Crystal, Space group, System, Method, Remark, Result
Cu2Ga2TeS3, C2, F on S's site, ML-r2SCAN with HSE06 band edges, further charges may be stable, (0/-) charge transition level above the VBM 1.19 eV
GaTiF7, No. 127, -, ML-r2SCAN+U+rVV10, -, predicted band gap 4.44 eV
In0.6875Ga0.3125As/AlAs0.875Sb0.125 on InP(110), -, -, ML-HSE06 + spin-orbit coupling, this method failed a lab check, band offset VBM(In0.6875Ga0.3125As) − VBM(AlAs0.875Sb0.125) 0.32 eV
TiRu3, No. 194, -, ML-r2SCAN, -, intraband plasma frequency 4.67 eV